Formula; Symmetry; Functional; Estimated Eg [eV]
AuSb(PO4)2; C2/m, No. 12; ML-r2SCAN meta-GGA; 1.80